Machine-learning estimates, not calculations

{"formula": "R-3m KLaTe2(01-12) covered by I4/mmm In(110)", "xc": "estimated r2SCAN+rVV10", "remark": "this method failed a lab check: work of separation", "work of separation per unit area [J m⁻²]": 0.49}
{"formula": "Fd-3m Bi2Ru2O7(111) covered by Imm2 Cu2GeTe3(101)", "xc": "estimated r2SCAN+rVV10", "work of separation per unit area [J m⁻²]": 1.22}
{"formula": "P4/mmm FePd(001) covered by P21212 Pd7Se4(010)", "xc": "estimated r2SCAN+rVV10", "work of separation per unit area [J m⁻²]": 3.32}
{"formula": "I41/a ZrGeO4(112) covered by Fddd InOF(011)", "xc": "estimated r2SCAN+rVV10", "work of separation per unit area [J m⁻²]": 1.75}
{"formula": "Cmc21 Sr2Nb2O7(010) covered by I4/mcm BaTe2(112)", "xc": "estimated r2SCAN+rVV10", "work of separation per unit area [J m⁻²]": 0.56}
{"formula": "P63/mcm Ti5Si3(0001) on Pnma TiSi(001)", "xc": "estimated r2SCAN+rVV10", "work of separation per unit area [J m⁻²]": 3.56}
{"formula": "P-3m1 Zr5Te6(11-20) covered by P63/mmc CrSb(0001)", "xc": "estimated r2SCAN+rVV10", "work of separation per unit area [J m⁻²]": 1.78}
{"formula": "Fm-3m SrF2(111) covered by P63/mmc Ti2AlC(0001)", "xc": "estimated r2SCAN+rVV10", "remark": "this method failed a lab check: work of separation", "work of separation per unit area [J m⁻²]": 0.9}
{"formula": "Cmcm ZrSi(010) covered by Im-3m Cs(100)", "xc": "estimated r2SCAN+rVV10", "work of separation per unit area [J m⁻²]": 0.77}
{"formula": "R-3c Fe2O3(10-11) covered by P42/mcm AgTaF6(001)", "xc": "estimated r2SCAN+rVV10", "work of separation per unit area [J m⁻²]": 1}
{"formula": "Pnma LaLuO3(100) covered by P63/mmc MoSe2(0001)", "xc": "estimated r2SCAN+rVV10", "work of separation per unit area [J m⁻²]": 0.47}
{"formula": "I4/m Nb5Se4(100) on Pm-3m VTc(110)", "xc": "estimated r2SCAN+rVV10", "work of separation per unit area [J m⁻²]": 1.94}
{"formula": "P4/mmm NbIr(100) on I-42d ZnGeP2(101)", "xc": "estimated r2SCAN+rVV10", "remark": "this method failed a lab check: work of separation", "work of separation per unit area [J m⁻²]": 3.33}
{"formula": "Cmcm ScSi(010) covered by P63/mcm Zr5Al3C(10-10)", "xc": "estimated r2SCAN+rVV10", "work of separation per unit area [J m⁻²]": 2.14}
{"formula": "Fm-3m Be2C(111) covered by R-3m Ge4As2Te7(0001)", "xc": "estimated r2SCAN+rVV10", "work of separation per unit area [J m⁻²]": 0.39}
{"formula": "P21/m NbSe3(10-1) on P-421m BaS3(101)", "xc": "estimated r2SCAN+rVV10", "remark": "this method failed a lab check: work of separation", "work of separation per unit area [J m⁻²]": 0.37}
{"formula": "Fm-3m Ni(111) covered by Pmmn Cu3Al(001)", "xc": "estimated r2SCAN+rVV10", "work of separation per unit area [J m⁻²]": 4.06}
{"formula": "Au(111) on WSi2(001) (molybdenum disilicide structure)", "xc": "estimated r2SCAN+rVV10", "remark": "this method has passed no lab check, and failed one on pairs that react", "interface separation energy [J m⁻²]": 2.58}
{"formula": "F-43m GaN(110) on R-3 ZnTiO3(10-14)", "xc": "estimated r2SCAN+rVV10", "work of separation per unit area [J m⁻²]": 1.02}
{"formula": "I4/mmm In(001) covered by Pnma Ni3B(001)", "xc": "estimated r2SCAN+rVV10", "work of separation per unit area [J m⁻²]": 2.8}
{"formula": "I41/a SrMoO4(112) covered by P6/mmm ZrB2(11-20)", "xc": "estimated r2SCAN+rVV10", "remark": "this method failed a lab check: work of separation", "work of separation per unit area [J m⁻²]": 1.82}
{"formula": "P6/mmm TiB2(0001) covered by P63/mmc Lu(10-11)", "xc": "estimated r2SCAN+rVV10", "work of separation per unit area [J m⁻²]": 5.16}
{"formula": "CuZn(110) coating on LaInO3(100)", "xc": "estimated r2SCAN+rVV10", "remark": "this method failed a lab check: a work of adhesion's change between two substrates", "interface separation energy [J m⁻²]": 1.23}
{"formula": "C2/m Nb2Se(001) covered by Pm-3m TiRu(100)", "xc": "estimated r2SCAN+rVV10", "work of separation per unit area [J m⁻²]": 2.58}
{"formula": "Ibam Ba2ZnBi2(011) covered by R-3m CuRhO2(10-14)", "xc": "estimated r2SCAN+rVV10", "work of separation per unit area [J m⁻²]": 2.31}
{"formula": "P63/mmc V2GaC(0001) covered by P-31c Ti3O(0001)", "xc": "estimated r2SCAN+rVV10", "work of separation per unit area [J m⁻²]": 5.22}
{"formula": "P-3m1 ZrSe2(0001) covered by Pm-3m NdHg(110)", "xc": "estimated r2SCAN+rVV10", "remark": "this method failed a lab check: work of separation", "work of separation per unit area [J m⁻²]": 1.23}
{"formula": "P-3m1 HfTe2(0001) on P-3m1 CaMg2Sb2(0001)", "xc": "estimated r2SCAN+rVV10", "remark": "this method failed a lab check: work of separation", "work of separation per unit area [J m⁻²]": 0.41}
{"formula": "Pnma NiSi(001) on P42/mnm RuIn3(001)", "xc": "estimated r2SCAN+rVV10", "remark": "this method failed a lab check: work of separation", "work of separation per unit area [J m⁻²]": 2.42}
{"formula": "Pnma SrSnO3(001) on R-3 CaSnF6(01-12)", "xc": "estimated r2SCAN+rVV10", "work of separation per unit area [J m⁻²]": 1.18}
{"formula": "Fd-3m MgCu2(111) covered by Pm-3m Pd3Sn(111)", "xc": "estimated r2SCAN+rVV10", "work of separation per unit area [J m⁻²]": 3.06}
{"formula": "Hf(0001) coating on W2C(101)", "xc": "estimated r2SCAN+rVV10", "remark": "this method has passed no lab check, and failed one on pairs that react", "interface separation energy [J m⁻²]": 4.77}